Machine-learning estimates, not calculations

compound; space group; case; functional; binding energy of the complex (neutral defects, positive = bound) [eV]
4H-SiC; P63mc; Ge on Si's site next to Ta on C's site; estimated HSE06; 0.18